Surrogate-model predictions

Task: estimate the ML-predicted HSE06 result for a nearest-neighbor pair of a N interstitial and a C interstitial in rhombohedral LaAlO3.
Answer: binding energy for C_i(-2) + N_i(-1) → C_i–N_i(-3) 0.45 eV

Task: estimate the estimated r2SCAN result for vacancy-mediated Hf_Ni (V_Ni partner) in NiSi2 (fluorite-type).
Answer: migration barrier 3.11 eV

Q: What does surrogate HSE06 give for a complex of a Fe atom occupying an Al site and a F interstitial in α-Al2O3 (R-3c) (remark: shallow levels aren't counted)?
A: The transition level above valence band (+2/+1) is 0.18 eV.

Task: estimate the ML-predicted HSE06 result for a single Si atom replacing Hf directly beside N at an interstitial site in polar orthorhombic HfO2.
Answer: stabilization energy of the pair in Si_Hf(0) + N_i(-1) → Si_Hf–N_i(-1) 1.13 eV

Q: What does ML-estimated HSE06 give for I on the O site next to N substituting for O in orthorhombic Si2N2O?
A: The binding energy with pair and constituents neutral is 3.82 eV.

Task: estimate the ML-predicted HSE06 result for Lu on Sr's site next to Na on Ti's site in tetragonal SrTiO3 (I4/mcm).
Answer: binding energy (positive if they attract) (Lu_Sr(+1) + Na_Ti(-1) → Lu_Sr–Na_Ti(0)) 0.17 eV

Q: What does ML-estimated HSE06 give for a complex of the Li_Zr substitutional defect and a single Al atom replacing Zr at nearest-neighbour separation in monoclinic ZrO2 (P21/c)?
A: The binding energy for Al_Zr(-1) + Li_Zr(0) → Al_Zr–Li_Zr(-1) is 1.08 eV.

Q: What does ML-estimated HSE06 give for a nearest-neighbor pair of manganese replacing a hafnium atom and fluorine on the oxygen site in HfZrO4 (Pc) (an ordered alloy)?
A: The complex binding energy for total charge -1 is 0.63 eV.

Task: estimate the surrogate HSE06 result for Au on the Si sublattice and As substituting for Si side by side in zinc-blende SiGe (F-43m) (an ordered alloy) (remark: shallow levels aren't counted).
Answer: transition level above valence band (+1/0) 0.12 eV

Task: estimate the estimated HSE06 result for a nitrogen vacancy beside substitutional hafnium on the boron sublattice in BN (F-43m).
Answer: binding energy for Hf_B(0) + v_N(-1) → Hf_B–v_N(-1) 5.79 eV

Q: What does ML-predicted r2SCAN give for Ta in interstitial configuration [+4] in AlAs (F-43m) (zinc-blende)?
A: The migration energy is 2.06 eV.

Q: What does surrogate HSE06 give for the 1NN complex of a single Ga atom replacing Hf with Y on the Hf sublattice in hafnon, HfSiO4?
A: The binding energy of the -4 complex is -0.86 eV.

Task: estimate the ML-estimated HSE06 result for Pd_i in charge state +3 in quartz-type GeO2.
Answer: migration energy 0.74 eV

Task: estimate the ML-r2SCAN result for vacancy-mediated hafnium diffusion in ZrN (Fm-3m) (rock-salt, on Zr's site, paired with a vacancy of Zr).
Answer: migration barrier 4.38 eV

Task: estimate the ML-estimated HSE06 result for the As-on-C substitution directly beside Sr occupying one C site in 4H-SiC.
Answer: energy lowering upon pairing, As_C(+1) + Sr_C(-2) → As_C–Sr_C(-1) 0.67 eV

Task: estimate the ML-HSE06 result for aluminum in place of one molybdenum atom beside substitutional aluminum on the molybdenum sublattice in molybdenite (MoS2) (P63/mmc).
Answer: binding energy (positive if they attract) (Al_Mo(-2) + Al_Mo(-2) → Al_Mo–Al_Mo(-4)) -1 eV

Q: What does surrogate HSE06 give for the 1NN complex of Hf at a site normally held by Ga with Mo occupying one Ga site in beta-Ga2O3 (C2/m)?
A: The binding energy (positive if they attract) (Hf_Ga(+1) + Mo_Ga(+2) → Hf_Ga–Mo_Ga(+3)) is -0.69 eV.

Q: What does estimated HSE06 give for the nitrogen vacancy beside indium in place of one gallium atom in wurtzite GaN?
A: The binding energy for all-neutral constituents is 0.75 eV.

Q: What does ML-predicted r2SCAN give for the 0 state of the Hf_Ca–V_Ca complex in CaF2 (Fm-3m) (fluorite-type)?
A: The kinetic barrier to long-range diffusion is 3 eV.

Task: estimate the ML-HSE06 result for Cu on the Si site next to a Cu interstitial in α-quartz SiO2 (P3221).
Answer: binding energy for all-neutral constituents 7.75 eV

Q: What does ML-predicted HSE06 give for the Cr_i-H_i complex in c-In2O3?
A: The binding energy of the +3 complex is -0.45 eV.

Task: estimate the estimated HSE06 result for P on Ge's site next to Te on Ge's site in germanium.
Answer: binding energy with the Fermi level at the valence band's top -1.01 eV

Q: What does ML-r2SCAN give for Si migration by the interstitial mechanism in WSe2 (P63/mmc) (bulk 2H, charge 0)?
A: The diffusion barrier is 0.99 eV.

Q: What does ML-r2SCAN give for vacancy-mediated Br_C (V_C partner) [0] in C (diamond-cubic)?
A: The energy barrier for diffusion (excluding formation) is 8.72 eV.